According to ML-r2SCAN+rVV10, Ni2H3PtN9O (P2_1/c) has an electron effective mass of 3.8 m₀.
At the ML-r2SCAN+rVV10 level, the ZrNI homobilayer (remark: this method failed a lab check) shows a work of separation W_sep of 0.261 J m-2.